Estimates, from a fitted model

For each compound: ML-estimated linear thermal expansion coefficient [ppm/°C]; ML-estimated formation enthalpy [eV/atom]; ML-estimated Young's modulus [GPa]
TiW0.33N0.5742O0.0058 is 7.0 -1.16 319
Sr2MoO5 is 13 -2.81 99
BaBr1.9Cl0.1 is 33 -2.65 32.4
Ti3N is 7.9 -1.05 216
ScAgAs2 (P4/nmm) is 15 -0.69 104
B6Ta is 4.9 -0.16 351
Ca0.3Co4Sb11.4As0.6 is 11 -0.19 143
Be3Fe2Si6O18 is 2.3 -2.87 174
Ba3Sn2B6Pd21Au15 is 13 -0.36 109
Hf(TeO4)2 is 5.1 -1.81 216
NaHoAs2O7 is 9 -2.26 97
MgNiSiO4 is 10 -2.63 215
Y2AlFe3 is 12 -0.25 122
Zn1.26Cu0.74 is 19 -0.13 154
DyGeRu2C is 8 -0.54 191
Ni4Al3 is 13 -0.56 196
AlZnFeS4 (Imma) is 10 -1.00 93
Sr3N2 is 16 -0.70 69
Ga0.4Sc0.6N is 9 -1.46 282
Sr2PtN2 is 16 -0.75 104
KLaTe2O8 is 12 -1.94 89
GdO2 is 11 -3.28 167
Hf2SeN (P6_3/mmc) is 9 -1.66 251
K3AsSe4 is 35 -0.94 15.5
Ta2MnS6 is 12 -1.10 67
Fe2As0.3948N0.2632C0.262 is 15 -0.06 173
GaScO3 is 8.0 -3.11 237
MnBi6Cr2S16 is 13 -0.46 56
NdZnSi0.7Ge0.3 (P6/mmm) is 13 -0.71 138
PbIn6O10 is 10 -1.79 146
Co4GeC4 is 9 0.13 236
EuPd3Si0.0384B0.4416 is 13 -0.69 111